Machine-learning estimates, not calculations

{"compound": "ZrO2", "space_group": "P21/c", "system": "diffusing Zn interstitials with charge +2, monoclinic", "method": "surrogate HSE06", "migration barrier [eV]": 2.18}
{"compound": "Sc2O3", "space_group": "Ia-3", "system": "Pt_i [+2], bixbyite", "method": "ML-predicted r2SCAN", "migration barrier [eV]": 1.88}
{"compound": "LaAlO3", "system": "interstitial Re with charge +2, rhombohedral", "method": "ML-estimated r2SCAN", "migration barrier [eV]": 1.95}
{"compound": "zircon, ZrSiO4", "system": "single In atom replacing Zr as a nearest neighbour of one Na atom in place of a host Si atom", "method": "ML-predicted HSE06", "remark": "shallow levels aren't counted", "(-1/-2) level measured from the valence band maximum [eV]": 1.81}